Machine-learning estimates, not calculations

estimated r2SCAN+rVV10 predicts that Fm-3m Ag(100) on P63/mcm Y5Si3(0001) has a work of separation per unit area of 1.99 J/m^2. estimated r2SCAN+rVV10 gives cubic Fe(110) on top of hexagonal BaAg₅(0001) a work of separation per unit area of 2.47 J/m^2. estimated r2SCAN+rVV10 predicts that monoclinic TiO(001) on top of tetragonal FeNi(101) has a work of separation per unit area of 2.64 J/m^2. estimated r2SCAN+rVV10 gives Pb(111) on a N-terminated tungsten carbide-structured TaN(0001) substrate (remark: this method has passed no lab check, and failed one on pairs that react) an interface separation energy of 1.61 J/m^2. estimated r2SCAN+rVV10 predicts that orthorhombic ZnGeN₂(010) on top of tetragonal BaCu₂O₂(100) has a work of separation per unit area of 1.75 J/m^2. estimated r2SCAN+rVV10 predicts that orthorhombic Pd₃B(001) on top of orthorhombic YAlO₃(001) (remark: this method failed a lab check: work of separation) has a work of separation per unit area of 1.75 J/m^2. estimated r2SCAN+rVV10 gives orthorhombic Nb₃B₄(001) on top of trigonal BaMg₂As₂(0001) (remark: this method failed a lab check: work of separation) a work of separation per unit area of 1.94 J/m^2. estimated r2SCAN+rVV10 predicts that orthorhombic CrB(021) on top of hexagonal Co(101̄0) has a work of separation per unit area of 5.89 J/m^2.